Surrogate-model predictions

## Co2B (110)/hexagonal YSi2 (10-11)
ML-r2SCAN+rVV10 results
ideal work of separation (W_sep): 3.96 J/m^2

## Pm-3m YbIn(100) on P-31m Ta2N(0001)
ML-r2SCAN+rVV10 results
ideal work of separation (W_sep): 3.25 J/m^2

## TlErS2 (0001)/Er2O2Se (0001)
ML-r2SCAN+rVV10 results
ideal work of separation (W_sep): 0.24 J/m^2

## PbTe (100)/NiSi3P4 (100)
ML-r2SCAN+rVV10 results
ideal work of separation (W_sep): 0.46 J/m^2

## ZnGa2O4 (110)/Ca3BiN (100)
ML-r2SCAN+rVV10 results
ideal work of separation (W_sep): 1.91 J/m^2

## Ba3SnO (111)/ZrTe (11-20)
ML-r2SCAN+rVV10 results
ideal work of separation (W_sep): 1.77 J/m^2

## R-3m AgInO2(01-12) on Fm-3m MgO(100)
ML-r2SCAN+rVV10 results
ideal work of separation (W_sep): 0.93 J/m^2

## Im-3m Ta(100) on Im-3m Fe(110)
ML-r2SCAN+rVV10 results
ideal work of separation (W_sep): 4.5 J/m^2

## InI (010)/ZnGa2S4 (100)
ML-r2SCAN+rVV10 results
ideal work of separation (W_sep): 0.23 J/m^2

## Pm-3n Nb3Sn(110) on Pmmn Cu3Sn(100)
ML-r2SCAN+rVV10 results
ideal work of separation (W_sep): 3.68 J/m^2

## Lu (0001)/VP (10-10)
ML-r2SCAN+rVV10 results
ideal work of separation (W_sep): 3.2 J/m^2

## MnIr (112)/Fe4N (111)
ML-r2SCAN+rVV10 results
ideal work of separation (W_sep): 4.36 J/m^2